Machine-learning estimates, not calculations

With ML-r2SCAN+rVV10, we obtain for Mg(0001)/PtTe(0001) a work of separation of 0.9 J/m².
Calculations on Fm-3m Ca(111) on C2/m Ti8Se3(001) with ML-r2SCAN+rVV10 yield a work of separation of 1.73 J/m².
With ML-r2SCAN+rVV10, we obtain for Pnma HfSi(210) on Pnma BeAl2O4(101) (remark: this method failed a lab check: work of separation) a work of separation of 1.51 J/m².
With ML-r2SCAN+rVV10, we obtain for SmRh(110)/Ag₂BaGeS₄(001) (remark: this method failed a lab check: work of separation) a work of separation of 1.56 J/m².